# Output of a DFT surrogate for known or invented materials (not calculations)

Formula & Space group & Functional & First-moment Debye temperature [K] \\
\hline
Mg3CdTe4 & Cmmm & ML-r2SCAN+rVV10 & 228 \\
ordered Cd$_{0.5}$Mg$_{0.5}$Se & P3m1 & ML-r2SCAN+rVV10 & 300 \\
Mg$_{15}$NbSi$_{16}$O$_{48}$ & Cm & ML-DFT (r2SCAN) & 949 \\
Mg2Fe2O7 & Imma & ML-r2SCAN+U & 746 \\
K$_{2}$Se$_{2}$ & P6$_{3}$/mmc & ML-r2SCAN+rVV10 & 212 \\
ScSb(BO$_{3}$)$_{2}$ & R$\bar{3}$ & ML-DFT (r2SCAN) & 959 \\
ordered Hf$_{0.4}$Zr$_{0.6}$Ge & Cmcm & ML-DFT (r2SCAN) & 314 \\
InCu$_{13}$ & Fm$\bar{3}$c & ML-DFT (r2SCAN) & 304 \\